To the reader: each result here is what a machine-learned model estimates the named functional would give, not a calculation or measurement. Some random noise has been added.

At the ML-predicted DFT-HSE06 level, the complex binding energy for neutral pair from neutral constituents (> 0 is attractive) for the O-F pair (O_S–F_i) in 2H-S2W (P63/mmc) is about 0.4 eV.
At the ML-predicted DFT-HSE06 level, the pair binding energy for neutral pair from neutral constituents (energy released on pairing) for a pair made of arsenic incorporated on the sulfur sublattice and antimony incorporated on the sulfur sublattice in cubic zinc sulfide is 1.2 eV.
ML-predicted DFT-HSE06 binding energy (positive if they attract) (between neutral defects) for As on Te's site next to C on Cd's site in zinc-blende CdTe (F-43m): 1.19 eV.
In ML-predicted DFT-HSE06, the Eb (isolated defects minus complex) for neutral pair from neutral constituents associated with C incorporated on the O sublattice complexed with an interstitial Fe atom in rutile stannic oxide (P42/mnm, #136) is 3.00 eV.
We report the ML-predicted DFT-HSE06 binding energy (positive if they attract) (between neutral defects) for C on O's site next to F on O's site in ceria (CeO2) (Fm-3m) as about 1.93 eV.
Checked the ML-predicted DFT-HSE06 binding energy E$_b$ (> 0 is attractive) for neutral pair from neutral constituents for the complex formed by interstitial H and interstitial F in ceria (CeO$_2$) and got about 2.8 eV.
The value we adopt for the ML-predicted DFT-HSE06 binding energy (positive if they attract) (between neutral defects) of Sb on As's site next to interstitial Na in CuAu-I ordered InGaAs2 (P-4m2, an ordered alloy) is about -0.1 eV.
What does ML-predicted DFT-HSE06 give for the complex binding energy (neutral defects, > 0 is attractive) of the B-Re pair (B_Al–Re_Al) in corundum (aluminium oxide)? about 1.31 eV.
For a complex of a single nitrogen adatom and a single sodium adatom at nearest-neighbour separation in 1L-MoS2, ML-predicted DFT-HSE06 gives the defect binding energy (pair and separate parts all uncharged, positive means bound) as 1.4 eV.
Turning to Y incorporated on the Al sublattice paired with a Zn interstitial in rhombohedral LaAlO3 (R-3c, rhombohedral), the ML-predicted DFT-HSE06 binding energy Eb (positive means attraction) for neutral defects amounts to 1.26 eV.
